Surrogate-model predictions

GaN (gallium nitride), Sn_i diffusion, charge state 0 / estimated DFT-r2SCAN / migration barrier: 1.35 eV
zinc-blende boron arsenide, La_B–Hf_B center / ML-estimated DFT-HSE06 / binding energy E_b (positive means attraction) for neutral defects: 0.08 eV